## Pd14ZnBi [P4/mmm]
ML-DFT (r2SCAN) results
interband part of Im ε(ω) at a photon energy of 1 eV: 52.0

## Nb$_{24}$NiPt$_{3}$Ru$_{4}$ [I-43m, no. 217]
ML-DFT (r2SCAN) results
σ$_{abs}$/V for a small spherical nanoparticle in water at λ = 400–700 nm: 9.6 μm²/μm³

## Sr4LiSb2P [P-1]
ML-r²SCAN+rVV10 shifted to the HSE06 gap results
ideal solar cell efficiency η (thickness L = 0.5 μm, direct absorption): 24.7 %

## BaGa$_{4}$MgO$_{8}$ [Imm2, no. 44]
ML-DFT (r2SCAN) results
average phonon frequency: 362 1/cm